Surrogate-model predictions

At the ML-predicted HSE06 level, the Na interstitial directly beside Sc substituting for In in In0.5Ga0.5As, with In and Ga in alternate (001) planes (the real alloy is mostly random) shows a E_B (neutral) of 0.01 eV.
According to ML-estimated HSE06, the 1NN complex of the Sc-on-Ga substitution with the Ca_Ga substitutional defect in wurtzite GaN (P63mc) has a binding energy (Fermi level at mid-gap) of 0 eV.